Machine-learning estimates for known or invented materials:

Compound & Symmetry & Case & Functional & Defect formation enthalpy ΔH$_f$ [eV] \\
\hline
Ta$_2$Te$_3$Ge & P-6m2, hexagonal & neutral Ta-site vacancy ($\mathrm{V_{Ta}}$), at the Ta-rich extreme & ML-r2SCAN+rVV10 & 1.98 \\
Zr$_9$Ta$_4$Ga$_6$Si$_4$Rh$_4$ & Amm2, orthorhombic & neutral Zr-site vacancy ($\mathrm{V_{Zr}}$), at the Zr-rich extreme & ML-DFT-r2SCAN & 3.17 \\
scandium sesquiselenide & R-3c, rhombohedral & neutral Se-site vacancy ($\mathrm{V_{Se}}$), at the Se-rich extreme & ML-DFT-r2SCAN & 4.08 \\
Zr$_{12}$O$_{23}$ & P1, triclinic & neutral Zr-site vacancy ($\mathrm{V_{Zr}}$), at the Zr-rich extreme & ML-DFT-r2SCAN & 2.72 \\
Pt$_2$Zr & P6$_3$/mmc, hexagonal & neutral Zr-site vacancy ($\mathrm{V_{Zr}}$), at the Zr-rich extreme & ML-DFT-r2SCAN & 3.08 \\
GaInZnSe$_4$ & P2$_1$2$_1$2$_1$, orthorhombic & neutral Se-site vacancy ($\mathrm{V_{Se}}$), at the Se-rich extreme & ML-DFT-r2SCAN & 2.32 \\
CrYLaN$_4$ & P2$_1$/m, monoclinic & neutral N-site vacancy ($\mathrm{V_{N}}$), at the N-rich extreme & ML-DFT-r2SCAN & 2.02 \\
Bi$_4$Sb$_2$Te$_3$Se$_6$ & P3m1, trigonal & neutral Se-site vacancy ($\mathrm{V_{Se}}$), at the Se-rich extreme & ML-r2SCAN+rVV10 & 1.93 \\
Al$_2$Zn$_3$GeSe$_8$ & P-4, tetragonal & neutral Ge-site vacancy ($\mathrm{V_{Ge}}$), at the Ge-rich extreme & ML-DFT-r2SCAN & 3.14 \\
PdMnCa$_2$Si$_2$O$_{10}$ & P2/c, monoclinic & neutral O-site vacancy ($\mathrm{V_{O}}$), at the O-rich extreme & ML-DFT-r2SCAN & 1.60 \\
Pd$_3$Ir$_3$Ga$_3$ZnMg$_3$ & Cmme, orthorhombic & neutral Mg-site vacancy ($\mathrm{V_{Mg}}$), at the Mg-rich extreme & ML-DFT-r2SCAN & 1.82 \\
Sn$_2$Ga$_2$Ti & Pn-3m, cubic & neutral Sn-site vacancy ($\mathrm{V_{Sn}}$), at the Sn-rich extreme & ML-DFT-r2SCAN & 0.30 \\
SmCsSiS$_4$ & P2$_1$2$_1$2$_1$, orthorhombic & neutral S-site vacancy ($\mathrm{V_{S}}$), at the S-rich extreme & ML-r2SCAN+rVV10 & 2.90 \\
Zn$_2$SiS$_2$ & Cm, monoclinic & neutral S-site vacancy ($\mathrm{V_{S}}$), at the S-rich extreme & ML-DFT-r2SCAN & 3.60 \\
Ca$_3$Co$_4$Si$_9$Ru$_2$ & R3m, rhombohedral & neutral Ca-site vacancy ($\mathrm{V_{Ca}}$), at the Ca-rich extreme & ML-DFT-r2SCAN & 2.71 \\
Li8ThSe6 & R-3 & neutral Li vacancy, Li-rich & ML-DFT-r2SCAN & 3.10 \\